{"compound": "CsY(SeO3)2", "space_group": "Pa-3, #205", "method": "ML-r²SCAN", "average LTC at 300 K excluding isotope scattering, from r2SCAN Boltzmann transport calculations [W/(m K)]": 0.98}
{"compound": "a-Ta0.8Si0.2O2.06N0.23 on SiGe", "method": "ML-r2SCAN with hybrid band edges", "remark": "a learned potential made the glass; this method failed a lab check", "CBM of Ta0.8Si0.2O2.06N0.23 relative to SiGe [eV]": 0.93}
{"compound": "Pb2Ni(OH)4Br2", "space_group": "P4mm, #99", "method": "ML-r2SCAN+rVV10 and HSE06", "high-frequency relative permittivity": 3.98}
{"compound": "Y2HfMgSn10Ru (001) surface", "space_group": "Pmm2, #25", "method": "an ML model of the study of adsorption in HSE06 (starting from r2SCAN's structures)", "Ead of H using HSE06 [eV]": -0.02}
{"compound": "amorphous Ge–Te–S (4 at.% Ge, 6 at.% Te and 90 at.% S)", "method": "ML-r2SCAN+rVV10", "remark": "a learned potential made the glass", "mass density (ρ) [g/cc]": 2.36}
{"compound": "a-Sc0.5Hf0.5O1.5N0.17 on gallium nitride", "method": "ML-r2SCAN with hybrid band edges", "remark": "a learned potential made the glass; this method failed a lab check", "CBM of Sc0.5Hf0.5O1.5N0.17 relative to GaN [eV]": 1.54}
{"compound": "amorphous Al–N (82 at.% Al and 18 at.% N, density 2.633 g/cm³)", "method": "ML-r2SCAN+rVV10", "remark": "a learned potential made the glass", "elastic modulus [GPa]": 145}
{"compound": "BaZrxTi1−xO3 (x = 0.5)/BaxSr1−xTiO3 (x = 0.5) heterostructure, strained to Ba0.5Ca0.5Hf0.5Ti0.5O3 (001)", "method": "an ML model of a dielectric-dependent hybrid + SOC", "remark": "this method failed a lab check", "VBM of BaZr0.5Ti0.5O3 relative to Ba0.5Sr0.5TiO3 [eV]": -0.43}
{"compound": "a-Mg0.9B0.1O1.05 on gallium nitride", "method": "ML-r2SCAN with hybrid band edges", "remark": "a learned potential made the glass; this method failed a lab check", "CBM of Mg0.9B0.1O1.05 relative to GaN [eV]": 1.29}
{"compound": "amorphous Fe–Ta–B–P (66 at.% Fe, 5 at.% Ta, 18 at.% B and 11 at.% P)", "method": "ML-r²SCAN", "remark": "a learned potential made the glass; the modulus is about 15% above a fully relaxed glass's", "elastic modulus [GPa]": 173}
{"compound": "RbIn5S8", "space_group": "C2/m, #12", "system": "interstitial S diffusion, path: the easiest", "method": "ML-r2SCAN+rVV10 on a learned potential's paths", "E_mig [eV]": 0.72}
{"compound": "BaLi8Si2O9", "space_group": "P2_1/c, #14", "method": "an ML model of a calculation of effective masses (r2SCAN on HSE06's structure, without spin-orbit coupling)", "mean hole effective mass mh* [mₑ]": 5.8}
{"compound": "ScPt3(100)/platinum(II) sulfide (101)", "method": "ML-r2SCAN+rVV10 with HSE06 band edges", "remark": "this method failed a lab check", "electron injection barrier [eV]": 0.73}
{"compound": "Ni2CoO2(BO3) ludwigite", "method": "ML-r2SCAN+U and HSE06", "static εr": 8.4}
{"compound": "FeCaP2 (11-23) surface", "space_group": "P6_3/mmc, #194", "method": "ML-r²SCAN", "surface energy σ [J/m2]": 0.91}
{"compound": "KIBr4", "space_group": "C2/c, #15", "method": "ML-r2SCAN+rVV10", "formation enthalpy [eV atom⁻¹]": -0.72}